compound; symmetry; case; functional; remark; result
a-(HfO2)0.547(La2O3)0.242(TiO2)0.211; -; -; ML-r²SCAN; a learned potential made the glass; total dielectric constant (electronic + ionic) 22.3
junction between In0.75Ga0.25As0.6875P0.3125 and In0.4375Al0.375Ga0.1875As, coherently strained to (110)-oriented GaP; -; -; ML-HSE06+SOC; this method failed a lab check; conduction band offset ΔE_c (positive if lower in In0.75Ga0.25As0.6875P0.3125) 0.28 eV
hexagonal MoS2(0001)/tetragonal K2UO4(001) interface; -; -; ML-r2SCAN+rVV10; this method failed a lab check; work of separation per unit area 0.32 J/m^2
NdAgThTe4 (501); P2/m, No. 10; -; ML-r2SCAN+rVV10; 4f levels left out; E_vac − E_VBM 5.34 eV
Sc2CSe; R-3m, No. 166; -; ML-r²SCAN; -; bare plasma frequency ω_pl 1.22 eV
RbVH2Cl8; P-1; -; ML-r2SCAN+rVV10; -; estimated band gap 1.07 eV
Ca6Ir7Pt2N8 (010); C2/m, No. 12; -; ML-r²SCAN; -; surface formation energy 1.31 J/m^2
Sr3YMg4Ga16Pd6Pt2; P31m; -; ML-r2SCAN, quasi-harmonic to first order; -; r2SCAN-calculated average linear thermal expansivity at room temperature 14.8 ppm/K
Cu7Ni11O24; P1, No. 1; -; ML-r2SCAN+U+rVV10; -; estimated band gap 0.08 eV
AuCuCdSiS4; I-4, No. 82; sulfur vacancy defect (Vac_S), under the most favorable growth conditions for the defect; ML-r2SCAN with HSE06 band edges; further charges may be stable; formation energy with the Fermi level at midgap 1.63 eV
KPu2Cl6; P-1, No. 2; -; ML-r2SCAN+U+rVV10; -; estimated band gap 0.03 eV
Sr2CaO3; P-3m1, No. 164; lithium substituting for calcium (Li_Ca); ML-r2SCAN with HSE06 band edges; further charges may be stable; acceptor ionization energy (0/−) 1.01 eV